Estimates from a network trained on simulations for materials that may not exist (not calculations)

Crystal, Symmetry, System, Method, Remark, Result
AgPdGaO4, "C2/m, monoclinic", -, ML-HSE06+D3, -, estimated electronic band gap 1.5 eV
Te (tellurium), "P63/mmc, hexagonal", Pd as a dilute alloying solute, ML-r2SCAN, -, enthalpy of dissolution of the solute from its elemental form -0.6 eV
Ti7Zn2FeBiSb2, "Pmmn, orthorhombic", -, ML-r2SCAN, -, plasma frequency 1.9 eV
RbLiGa2Se2S2, C2/m, -, ML-r²SCAN+rVV10, -, estimated electronic band gap 2.5 eV
melt-quenched amorphous Ge26Sb16Se48S10, -, -, ML-r²SCAN+D3, a learned potential made the glass, energy of formation -0.2 eV/atom
Cr8Ga8PdPt7, "P4mm, tetragonal", -, ML-r2SCAN, -, estimated electronic band gap 0.0 eV
Cs4ON10, "C2, monoclinic", -, ML-r²SCAN+rVV10, -, electron band mass 3 m_e
(10-12)-oriented MoRh2 surface, "P63/mmc, hexagonal", -, an ML model of the study of adsorption in HSE06 (starting from r²SCAN's structures), -, E_ads of CO (HSE06) -2.2 eV
Mg2FeTeMoO7, R3m, -, ML-r²SCAN+U, without LO-TO splitting, highest phonon wavenumber at q = 0 (without LO–TO splitting) 795 cm-1
BaTiTeO6, "P312, trigonal", at 300 K, ML-r2SCAN, -, lattice contribution to thermal conductivity in the isotopically pure limit 5 W/(m·K)
YCuCdAs2, "P3m1, trigonal", -, ML-r2SCAN, -, bulk modulus K 78 GPa
Zr10Zn2Ru3, "P422, tetragonal", -, ML-r2SCAN, -, estimated electronic band gap 0.0 eV
melt-quenched amorphous Ge42Te54Se4, -, -, ML-r²SCAN+rVV10, a learned potential made the glass, mass density (ρ) 5.4 g/cm^3
wurtzite-stannite Cu2MgSiS4(010) with a face-centered cubic Al(110) overlayer, -, -, ML-r²SCAN+rVV10, this method failed a lab check, work of separation (WoS) 0.7 J m⁻²
AgBi2InS5, "Cmc21, orthorhombic", substitutional vanadium on the indium site, ML-r²SCAN with HSE06 band edges, further charges may be stable, (0/−1) defect level above the top of the valence band 1.2 eV
Sn3SiSe4, "Pmc21, orthorhombic", -, ML-r²SCAN+rVV10, -, hole effective mass m_p* 0.5 m_e